Machine-learning estimates, not calculations

a film of PdCoO2 (01-15) on YCuS2 (100) was studied in estimated r2SCAN+rVV10 (remark: this method failed a lab check: work of separation), where its work of separation equals 1.3 J m-2.

a film of BeSe (110) on Fe2O3 (01-12) was studied in estimated r2SCAN+rVV10, where its work of separation equals 1.3 J m-2.

Within estimated r2SCAN+rVV10, a film of Y3Ge4 (001) on Hf (0001) is found to have a work of separation of 3 J m-2.

a film of ZrAl3 (001) on CaCN2 (01-12) was studied in estimated r2SCAN+rVV10 (remark: this method failed a lab check: work of separation), where its work of separation equals 0.6 J m-2.

Within estimated r2SCAN+rVV10, a film of Pt2Ge (10-10) on InTe (100) is found to have a work of separation of 1.5 J m-2.

a film of TiRe (111) on Sn (100) was studied in estimated r2SCAN+rVV10, where its work of separation equals 3.4 J m-2.

Within estimated r2SCAN+rVV10, a film of HfC (100) on Ag2SiO3 (001) (remark: this method failed a lab check: work of separation) is found to have a work of separation of 1.8 J m-2.

Within estimated r2SCAN+rVV10, a film of Zr2Si (001) on AgLaOS (001) (remark: this method failed a lab check: work of separation) is found to have a work of separation of 2.5 J m-2.

a film of BaAg5 (0001) on trigonal GeO2 (10-10) was studied in estimated r2SCAN+rVV10 (remark: this method failed a lab check: work of separation), where its work of separation equals 2.6 J m-2.

Within estimated r2SCAN+rVV10, a film of Pr (0001) on rhombohedral Al2O3 (0001) (remark: this method failed a lab check: work of separation) is found to have a work of separation of 1.9 J m-2.

Cmcm ZrSi(111) on Im-3m Nb(100) was studied in estimated r2SCAN+rVV10, where its work of separation equals 3.5 J m-2.

Within estimated r2SCAN+rVV10, a film of NiSb (10-10) on Ru7B3 (10-10) is found to have a work of separation of 2.6 J m-2.

a film of Sc2C (0001) on CaI2 (0001) was studied in estimated r2SCAN+rVV10 (remark: this method failed a lab check: work of separation), where its work of separation equals 0.3 J m-2.

Within estimated r2SCAN+rVV10, Im-3m Nb(110) on I4/mcm Cr5B3(101) is found to have a work of separation of 5.5 J m-2.

CuAu(101) on HfO2(001) (baddeleyite structure) was studied in estimated r2SCAN+rVV10 (remark: this method failed a lab check: a work of adhesion's change between two substrates), where its work of separation equals 1 J m-2.

a film of Mo2B (001) on Cu2CdSnS4 (001) was studied in estimated r2SCAN+rVV10 (remark: this method failed a lab check: work of separation), where its work of separation equals 3.2 J m-2.

Within estimated r2SCAN+rVV10, a film of NbC (100) on Dy (0001) is found to have a work of separation of 2.9 J m-2.

Within estimated r2SCAN+rVV10, a film of NiSi2 (110) on MoO3 (100) (remark: this method failed a lab check: work of separation) is found to have a work of separation of 1.5 J m-2.

a film of CaZrO3 (100) on Mg2GeO4 (110) was studied in estimated r2SCAN+rVV10, where its work of separation equals 3.1 J m-2.

Within estimated r2SCAN+rVV10, Imm2 SrSi6N8(010) on R-3m KLaTe2(0001) is found to have a work of separation of 0.4 J m-2.

Within estimated r2SCAN+rVV10, a film of monoclinic BiVO4 (010) on Rb2SnCl6 (111) is found to have a work of separation of 0.3 J m-2.

a film of LaSn3 (111) on CrB (021) was studied in estimated r2SCAN+rVV10, where its work of separation equals 2.8 J m-2.

a film of cubic La (110) on HfS2 (0001) was studied in estimated r2SCAN+rVV10 (remark: this method failed a lab check: work of separation), where its work of separation equals 1.8 J m-2.

a film of Cu2GeTe3 (010) on IrO2 (110) was studied in estimated r2SCAN+rVV10, where its work of separation equals 1.1 J m-2.